- β-Al1.5Ga0.5O3/β-Ga2O3 on β-Ga2O3(001): an ML model of a dielectric-dependent hybrid+SOC (remark: this method failed a lab check) band offset VBM(first layer) − VBM(second layer) -0.3 eV
- YInO3/SrZrO3 on SrSn0.75Ti0.25O3(001): an ML model of a dielectric-dependent hybrid+SOC (remark: this method failed a lab check) band offset VBM(first layer) − VBM(second layer) 0.7 eV
- SrGeO3/NaSbO3 (substrate: Sr0.5Pb0.5TiO3(001)): an ML model of a dielectric-dependent hybrid+SOC (remark: this method failed a lab check) band offset VBM(first layer) − VBM(second layer) 0.9 eV
- LaxY1−xScO3 (x = 0.5)/PbHfxTi1−xO3 (x = 0.5) (substrate: SrTiO3(001)): an ML model of a dielectric-dependent hybrid+SOC (remark: this method failed a lab check) band offset VBM(first layer) − VBM(second layer) -1.0 eV
- β-AlxIn1−xGaO3 (x = 0.5)/β-Al1.5In0.25Ga0.25O3 (substrate: β-Al0.75Ga1.25O3(−201)): an ML model of a dielectric-dependent hybrid+SOC (remark: this method failed a lab check) band offset VBM(first layer) − VBM(second layer) 0.6 eV
- NaTaxSb1−xO3 (x = 0.25)/PbTiO3 (substrate: KNbO3(001)): an ML model of a dielectric-dependent hybrid+SOC (remark: this method failed a lab check) band offset VBM(first layer) − VBM(second layer) -1.7 eV
- β-Al0.25In0.5Ga1.25O3/β-Al0.75In0.5Ga0.75O3 (substrate: β-Al1.25In0.5Ga0.25O3(001)): an ML model of a dielectric-dependent hybrid+SOC (remark: this method failed a lab check) band offset VBM(first layer) − VBM(second layer) 0.1 eV
- BiAl0.75Sc0.25O3/La0.5Y0.5AlO3 on LaAlO3(001): an ML model of a dielectric-dependent hybrid+SOC (remark: this method failed a lab check) band offset VBM(first layer) − VBM(second layer) 1.2 eV
- β-(InxGa1−x)2O3 (x = 0.125)/β-(AlxGa1−x)2O3 (x = 0.625) (substrate: β-Al0.5Ga1.5O3(−201)): an ML model of a dielectric-dependent hybrid+SOC (remark: this method failed a lab check) band offset VBM(first layer) − VBM(second layer) 0.5 eV
- BiScO3/SrHfO3 (substrate: AgSbO3(001)): an ML model of a dielectric-dependent hybrid+SOC (remark: this method failed a lab check) band offset VBM(first layer) − VBM(second layer) 1.3 eV
- CaHfO3/AgTaxNb1−xO3 (x = 0.5) (substrate: KTa0.75Nb0.25O3(001)): an ML model of a dielectric-dependent hybrid+SOC (remark: this method failed a lab check) band offset VBM(first layer) − VBM(second layer) -1.1 eV
- β-(AlxGa1−x)2O3 (x = 0.375)/β-Al0.25In0.25Ga1.5O3 (substrate: β-AlIn0.5Ga0.5O3(001)): an ML model of a dielectric-dependent hybrid+SOC (remark: this method failed a lab check) band offset VBM(first layer) − VBM(second layer) 0.0 eV
- BaSnO3/BaxPb1−xHfO3 (x = 0.5) (substrate: BiIn0.75Lu0.25O3(001)): an ML model of a dielectric-dependent hybrid+SOC (remark: this method failed a lab check) band offset VBM(first layer) − VBM(second layer) -1.0 eV
- NaNbO3/Ba0.5Sr0.5Sn0.75Ge0.25O3 (substrate: NdGaO3(001)): an ML model of a dielectric-dependent hybrid+SOC (remark: this method failed a lab check) band offset VBM(first layer) − VBM(second layer) 0.2 eV
- β-AlGaO3/β-(AlxGa1−x)2O3 (x = 0.75) (substrate: β-Al0.5In0.25Ga1.25O3(−201)): an ML model of a dielectric-dependent hybrid+SOC (remark: this method failed a lab check) band offset VBM(first layer) − VBM(second layer) 0.2 eV
- SrSnO3/KTaO3 (substrate: BaSnO3(001)): an ML model of a dielectric-dependent hybrid+SOC (remark: this method failed a lab check) band offset VBM(first layer) − VBM(second layer) -0.5 eV
- β-Al0.5In0.25Ga1.25O3/β-(AlxGa1−x)2O3 (x = 0.75) (substrate: β-AlGaO3(−201)): an ML model of a dielectric-dependent hybrid+SOC (remark: this method failed a lab check) band offset VBM(first layer) − VBM(second layer) 0.6 eV
- PbTixGe1−xO3 (x = 0.25)/NaNbO3 (substrate: Ca0.5Pb0.5Zr0.5Ge0.5O3(001)): an ML model of a dielectric-dependent hybrid+SOC (remark: this method failed a lab check) band offset VBM(first layer) − VBM(second layer) 0.9 eV
- SrxCa1−xTiO3 (x = 0.5)/KTaO3 (substrate: K0.5Na0.5NbO3(001)): an ML model of a dielectric-dependent hybrid+SOC (remark: this method failed a lab check) band offset VBM(first layer) − VBM(second layer) 0.4 eV
- Ba0.5Pb0.5SnO3/PbSnO3 on KTaO3(001): an ML model of a dielectric-dependent hybrid+SOC (remark: this method failed a lab check) band offset VBM(first layer) − VBM(second layer) -0.3 eV
- β-Ga2O3/β-Al0.75In0.5Ga0.75O3 on β-Al0.5In0.5GaO3(−201): an ML model of a dielectric-dependent hybrid+SOC (remark: this method failed a lab check) band offset VBM(first layer) − VBM(second layer) -0.2 eV
- β-AlxIn1−xGaO3 (x = 0.75)/β-Al0.75In0.5Ga0.75O3 (substrate: β-Al1.25In0.25Ga0.5O3(−201)): an ML model of a dielectric-dependent hybrid+SOC (remark: this method failed a lab check) band offset VBM(first layer) − VBM(second layer) -0.3 eV
- β-(InxGa1−x)2O3 (x = 0.125)/β-Al1.25In0.5Ga0.25O3 (substrate: β-Al1.25Ga0.75O3(−201)): an ML model of a dielectric-dependent hybrid+SOC (remark: this method failed a lab check) band offset VBM(first layer) − VBM(second layer) 0.0 eV
- CaSnO3/BaxSr1−xTiO3 (x = 0.5) (substrate: Ba0.5Pb0.5TiO3(001)): an ML model of a dielectric-dependent hybrid+SOC (remark: this method failed a lab check) band offset VBM(first layer) − VBM(second layer) -1.1 eV
- YGaO3/Ba0.5Sr0.5Hf0.25Ti0.75O3 (substrate: BaTiO3(001)): an ML model of a dielectric-dependent hybrid+SOC (remark: this method failed a lab check) band offset VBM(first layer) − VBM(second layer) -0.2 eV
- YScO3/BaTiO3 (substrate: K0.5Na0.5TaO3(001)): an ML model of a dielectric-dependent hybrid+SOC (remark: this method failed a lab check) band offset VBM(first layer) − VBM(second layer) -0.3 eV
- β-Al0.25In0.25Ga1.5O3/β-AlInxGa1−xO3 (x = 0.25) (substrate: β-AlIn0.25Ga0.75O3(−201)): an ML model of a dielectric-dependent hybrid+SOC (remark: this method failed a lab check) band offset VBM(first layer) − VBM(second layer) 0.2 eV
- CaTi0.5Ge0.5O3/K0.5Ag0.5TaO3 on SrTiO3(001): an ML model of a dielectric-dependent hybrid+SOC (remark: this method failed a lab check) band offset VBM(first layer) − VBM(second layer) -0.5 eV
- CaHfO3/SrSnO3 (substrate: BaSn0.5Ge0.5O3(001)): an ML model of a dielectric-dependent hybrid+SOC (remark: this method failed a lab check) band offset VBM(first layer) − VBM(second layer) 0.3 eV
- β-Al0.5In0.25Ga1.25O3/β-(AlxGa1−x)2O3 (x = 0.375) (substrate: β-Al1.5Ga0.5O3(010)): an ML model of a dielectric-dependent hybrid+SOC (remark: this method failed a lab check) band offset VBM(first layer) − VBM(second layer) 0.2 eV
- β-(AlxGa1−x)2O3 (x = 0.625)/β-(AlxGa1−x)2O3 (x = 0.375) (substrate: β-AlGaO3(−201)): an ML model of a dielectric-dependent hybrid+SOC (remark: this method failed a lab check) band offset VBM(first layer) − VBM(second layer) -0.2 eV
- KxAg1−xTaO3 (x = 0.5)/SrSnO3 (substrate: YLuO3(001)): an ML model of a dielectric-dependent hybrid+SOC (remark: this method failed a lab check) band offset VBM(first layer) − VBM(second layer) 0.8 eV